crystal; space group; system; method; remark; result
Bi2Fe2Ga2Te9; Pbam, orthorhombic; (010) surface, from the bulk band edges; ML-hybrid DFT (HSE06); -; ionization potential (IP) 5.00 eV
MnRh; P4/mmm, tetragonal; rhodium–manganese anti-site defect pair, charge: 0; ML-DFT (r2SCAN); -; close anti-site pair energy 1.03 eV
MAX-phase Zr2InN(0001) contact to cubic ZrO2(110); -; -; ML-r2SCAN+rVV10 with HSE06 band edges; this method failed a lab check; electron Schottky barrier 0.49 eV
ScAg(CO3)2; C2/c; -; ML-DFT (r2SCAN); -; static dielectric constant κ 10.1